# Predictions of a model fitted to DFT (not first-principles results)

Calculations on S on Te's site in InSiTe3 [P-31m] (in the growth that favours it most) with ML-r²SCAN+rVV10 with HSE06 band edges (remark: further charges may be stable) yield a defect formation enthalpy with the Fermi energy at midgap of 0.26 eV.

With ML-r²SCAN with HSE06 band edges, we obtain for a substitutional K impurity at the Ba site in Ba2Al2Se5 [P2_1/c, No. 14] (growth conditions giving the lowest defect formation energy) (remark: further charges may be stable) a defect formation enthalpy with the Fermi energy at midgap of -0.42 eV.

With ML-r²SCAN+rVV10 with HSE06 band edges, we obtain for a substitutional As impurity at the Se site in ordered CdSe0.2S0.8 [R3m, No. 160] (growth conditions giving the lowest defect formation energy) (remark: further charges may be stable) a defect formation enthalpy with the Fermi energy at midgap of 0.96 eV.

Calculations on interstitial Si in SiO2 [P2_1/c, No. 14] (growth conditions giving the lowest defect formation energy) with ML-r²SCAN with HSE06 band edges (remark: further charges may be stable) yield a defect formation enthalpy with the Fermi energy at midgap of 4.83 eV.

Calculations on interstitial Sb in CuBr [Pnma] with an ML model of the study of a defect (r²SCAN, against HSE06's band edges) (remark: further charges may be stable) yield a formation energy of the defect with the Fermi level at mid-gap, under growth conditions that favour it of 2.79 eV.

Calculations on interstitial Cl in NbTeI3 [P2/c] with an ML model of the study of a defect (r²SCAN+rVV10, against HSE06's band edges) (remark: further charges may be stable) yield a formation energy of the defect with the Fermi level at mid-gap, under growth conditions that favour it of 1.61 eV.

With an ML model of the study of a defect (r²SCAN, against HSE06's band edges), we obtain for Mg at an interstitial site in CuGaOS [P2_1/c, No. 14] (remark: further charges may be stable) a formation energy of the defect with the Fermi level at mid-gap, under growth conditions that favour it of 3.84 eV.

Calculations on a substitutional Pt impurity at the Ga site in MgGa4As4Te [R3m, No. 160] (growth conditions giving the lowest defect formation energy) with ML-r²SCAN+rVV10 with HSE06 band edges (remark: further charges may be stable) yield a defect formation enthalpy with the Fermi energy at midgap of 2.41 eV.

Calculations on a missing S atom in MoOS [P-6m2, No. 187] (growth conditions giving the lowest defect formation energy) with ML-r²SCAN+rVV10 with HSE06 band edges (remark: further charges may be stable) yield a defect formation enthalpy with the Fermi energy at midgap of 1.77 eV.

Calculations on Sn on Mg's site in Mg3Ge9P2O20 [P21] (in the growth that favours it most) with ML-r²SCAN with HSE06 band edges (remark: further charges may be stable) yield a defect formation enthalpy with the Fermi energy at midgap of 1.09 eV.

Calculations on a substitutional N impurity at the O site in YMo2SbO9 [C2/c, No. 15] (growth conditions giving the lowest defect formation energy) with ML-r²SCAN with HSE06 band edges (remark: further charges may be stable) yield a defect formation enthalpy with the Fermi energy at midgap of 2.78 eV.

With an ML model of the study of a defect (r²SCAN, against HSE06's band edges), we obtain for V on Al's site in Ca3AlP3 [P63/m] (remark: further charges may be stable) a formation energy of the defect with the Fermi level at mid-gap, under growth conditions that favour it of 0.79 eV.

With ML-r²SCAN with HSE06 band edges, we obtain for Br on S's site in In6S7 [P21/m] (in the growth that favours it most) (remark: further charges may be stable) a defect formation enthalpy with the Fermi energy at midgap of 0.33 eV.

Calculations on a substitutional N impurity at the O site in BaLa2PdO5 [P4/mbm, No. 127] (growth conditions giving the lowest defect formation energy) with ML-r²SCAN with HSE06 band edges (remark: further charges may be stable) yield a defect formation enthalpy with the Fermi energy at midgap of 3.04 eV.

Calculations on F on O's site in Ba2SrBeO4 [P21/m] (in the growth that favours it most) with ML-r²SCAN with HSE06 band edges (remark: further charges may be stable) yield a defect formation enthalpy with the Fermi energy at midgap of -0.79 eV.

Calculations on Pb on Bi's site in SrBiO2Br [Cmcm] (in the growth that favours it most) with ML-r²SCAN with HSE06 band edges (remark: further charges may be stable) yield a defect formation enthalpy with the Fermi energy at midgap of -0.19 eV.